# Properties predicted by machine learning (not calculations)

ML-r2SCAN+U run on Ca4CoO5 (space group C2/m, monoclinic) finished: estimated band gap = 3.32 eV
ML-r2SCAN run on MnRhAlS3 (space group Cm) finished: mean lattice thermal conductivity with one isotope of each element at 300 K by the Boltzmann equation in r2SCAN = 6.6 W/(m K)
ML-r2SCAN+rVV10 and HSE06 run on BrClN2Ti2 (space group P1, triclinic) finished: electronic permittivity = 6.11
ML-r2SCAN+rVV10 run on YbAgBi (space group P63mc) finished: plasma frequency = 1.46 eV
ML-r2SCAN run on Mn2O8Pd3Y (space group R-3m, rhombohedral) finished: bulk modulus = 156 GPa
ML-r2SCAN+rVV10 run on amorphous Al46Hf32Sr22 oxynitride with 46% N (remark: a learned potential made the glass) finished: Young's modulus = 122 GPa
ML-r2SCAN+rVV10 run on amorphous B55N23Si22 at 2.698 g/cm³ (remark: a learned potential made the glass) finished: formation energy = -0.20 eV/atom
ML-r2SCAN+rVV10 run on As3Mn6Sb (space group Cm, monoclinic) finished: estimated band gap = 0.00 eV
ML-HSE06 run on GdInO6Te (space group P321, trigonal), (10-10) surface, from the bulk band edges finished: ionization energy = 8.13 eV
ML-r2SCAN run on AlMgNp (space group P-62m, hexagonal), (30-31) surface finished: surface energy = 1.19 J/m²
ML-r2SCAN run on glassy AlSiTiScOxNy (Al:Si:Ti:Sc = 64:27:5:4, O:N = 70:30) (remark: a learned potential made the glass) finished: formation energy = -2.48 eV/atom
ML-r2SCAN run on O17Ta2Zr6 (space group Ima2, orthorhombic) finished: electron effective mass = 2.9 electron masses